Estimated by a model fitted to DFT

Task: estimate the surrogate HSE06 result for a complex of vanadium at an interstitial site and C at the Sn position in rutile stannic oxide (remark: shallow levels aren't counted).
Answer: (3+/2+) thermodynamic transition level above the valence band edge 2.09 eV

Q: What does ML-predicted HSE06 give for Sb on Ca's site next to interstitial Mn in CaF2 (Fm-3m) (remark: shallow levels aren't counted)?
A: The (−/2−) thermodynamic transition level above the valence band edge is 8.24 eV.